Surrogate-model predictions

{"compound": "wurtzite AlN", "space_group": "P63mc", "system": "nearest-neighbour pair of a single H interstitial and interstitial Cr", "method": "surrogate HSE06", "fixed-charge binding energy (q = -1) [eV]": 0.56}
{"compound": "monoclinic HfO2", "system": "complex of interstitial Cu and the Ti_Hf substitutional defect at nearest-neighbour separation", "method": "surrogate HSE06", "charge-conserving binding energy for Ti_Hf(0) + Cu_i(+3) → Ti_Hf–Cu_i(+3) [eV]": 0.52}
{"compound": "CuAu-type InGaAs2", "system": "complex of P occupying one In site and Zn occupying one Ga site at nearest-neighbour separation, an ordered alloy", "method": "ML-predicted HSE06", "binding energy for E_F pinned at the valence band's top [eV]": 0.6}
{"compound": "α-Al2O3", "space_group": "R-3c", "system": "copper atom at an interstitial site next to interstitial copper", "method": "estimated HSE06", "binding energy (Fermi level at the conduction band's bottom) [eV]": 0.74}
{"compound": "diamond cubic Si", "space_group": "Fd-3m", "system": "In on Si's site next to interstitial vanadium (V, which isn't a vacancy)", "method": "ML-predicted HSE06", "association energy ((In_Si–vanadiumᵢ)¹⁺ formed from In_Si¹⁻ + vanadiumᵢ²⁺, > 0 is attractive) [eV]": 1.12}
{"compound": "4H-SiC", "system": "Cl interstitial next to Sc at a site normally held by Si", "method": "ML-HSE06", "binding energy, neutral complex from neutral partners [eV]": 3.77}
{"compound": "zircon, ZrSiO4", "system": "Nb at a site normally held by Zr in the first coordination shell of Hf at a site normally held by Zr", "method": "surrogate HSE06", "association energy for Hf_Zr(0) + Nb_Zr(+1) → Hf_Zr–Nb_Zr(+1) [eV]": 0.01}
{"compound": "crystalline InGaZnO4, with Ga and Zn ordered in rows", "system": "B-on-In substitution and one Ba atom in place of a host In atom on neighbouring sites", "method": "ML-estimated HSE06", "binding energy of the complex formed via B_In(0) + Ba_In(+1) → B_In–Ba_In(+1) [eV]": 1.19}
{"compound": "CaF2", "space_group": "Fm-3m", "system": "first-neighbour pair formed by Br on the F sublattice and substitutional Se on the F site", "method": "ML-predicted HSE06", "binding energy (attraction positive) for Br_F(0) + Se_F(+1) → Br_F–Se_F(+1) [eV]": 1.66}
{"compound": "HfZrO4", "space_group": "Pc", "system": "In on the Hf sublattice as a nearest neighbour of Y occupying one Zr site, an ordered alloy", "method": "estimated HSE06", "stabilization energy of the pair in In_Hf(-1) + Y_Zr(-1) → In_Hf–Y_Zr(-2) [eV]": -0.13}
{"compound": "wurtzite GaN", "system": "Be in place of one Ga atom next to a Co atom at an interstitial site", "method": "ML-estimated HSE06", "binding energy for all-neutral constituents [eV]": 3.94}
{"compound": "bixbyite In2O3", "system": "sulfur at an oxygen site beside nitrogen in place of one oxygen atom", "method": "estimated HSE06", "binding energy of the complex formed via N_O(+1) + S_O(0) → N_O–S_O(+1) [eV]": 1.64}
{"compound": "alpha-quartz SiO2", "space_group": "P3221", "system": "complex of Li in place of one Si atom and a Cu_i interstitial", "method": "ML-estimated HSE06", "binding energy associated with Li_Si(0) + Cu_i(+1) → Li_Si–Cu_i(+1) [eV]": 3.36}
{"compound": "zinc-blende GaAs", "system": "Be in place of one Ga atom next to Mo in place of one Ga atom", "method": "estimated HSE06", "fixed-charge binding energy for Be_Ga(-1) + Mo_Ga(+1) → Be_Ga–Mo_Ga(0) [eV]": 0.31}
{"compound": "zinc-blende CdTe", "system": "complex of carbon on the cadmium site and sodium substituting for cadmium", "method": "surrogate HSE06", "complex binding energy with E_F at the valence band's top [eV]": 0.82}
{"compound": "bulk 2H-WS2", "system": "nearest-neighbour configuration of the V_S defect and an extra Be atom between lattice sites", "method": "ML-predicted HSE06", "binding energy with the Fermi level at the valence band's top [eV]": 0.99}
{"compound": "germanium", "system": "first-neighbour pair formed by Te occupying one Ge site and one Zn atom in place of a host Ge atom", "method": "ML-HSE06", "binding energy (positive if they attract) (Te_Ge(+2) + Zn_Ge(-2) → Te_Ge–Zn_Ge(0)) [eV]": 1.45}
{"compound": "β-Ga2O3", "space_group": "C2/m", "system": "one Mo atom in place of a host Ga atom with Lu at a site normally held by Ga as its nearest neighbour", "method": "estimated HSE06", "complex binding energy for total charge +2 [eV]": 0.01}
{"compound": "wurtzite ZnO", "system": "Hf_Zn substitutional defect with an interstitial Be atom as its nearest neighbour", "method": "surrogate HSE06", "binding energy for Hf_Zn(+2) + Be_i(+2) → Hf_Zn–Be_i(+4) [eV]": -1.79}
{"compound": "β-Si3N4", "system": "nearest-neighbor pair of a manganese atom at an interstitial site and the nitrogen vacancy", "method": "estimated HSE06", "binding energy of the -2 complex [eV]": 2.92}
{"compound": "MgO", "space_group": "Fm-3m", "system": "substitutional Ca on the Mg site next to the Lu-on-Mg substitution", "method": "estimated HSE06", "binding energy (Fermi level at the conduction band's bottom) [eV]": 0.2}
{"compound": "zinc-blende GaSb", "system": "C at a site normally held by Sb in the first coordination shell of Cl on the Sb sublattice", "method": "surrogate HSE06", "binding energy in the neutral charge state [eV]": 0.77}
{"compound": "tetragonal GeO2", "system": "empty O lattice site in the first coordination shell of a single Cd atom replacing Ge", "method": "surrogate HSE06", "binding energy (positive if they attract) (between neutral defects) [eV]": 5.61}
{"compound": "diamond (C)", "system": "Mn on C's site next to Sn on C's site", "method": "surrogate HSE06", "reaction energy gain for Mn_C(-1) + Sn_C(0) → Mn_C–Sn_C(-1) [eV]": 0.81}